triclinic Li₂SnPbO₆ [#2], substitutional Sb impurity at the Sn site | ML-HSE06 (remark: further charges may be stable) | E(0/1-) - E_VBM 2.48 eV
cubic LaAgCuIn [#216] | ML-r2SCAN | predicted energy gap 0.00 eV